Estimates for ideal, clean interfaces

cubic NbC (100) deposited on β-Lu$_{2}$Si$_{2}$O$_{7}$ (010) | ML-predicted r²SCAN+rVV10 (remark: this method failed a lab check: work of separation) | work of separation (WoS): 1.34 J/m²
rhombohedral HgIn (10$\bar{1}$4) deposited on orthorhombic TiGe$_{2}$ (111) | ML-predicted r²SCAN+rVV10 | work of separation (WoS): 1.19 J/m²